Surrogate-model predictions

formula; functional; remark; separation work [J/m2]
gold (111)/AgScSe2 (10-10); ML-predicted r²SCAN+rVV10; this method failed a lab check: work of separation; 1.1
MgPd (100)/beryllium oxide (10-10); ML-predicted r²SCAN+rVV10; this method failed a lab check: work of separation; 0.93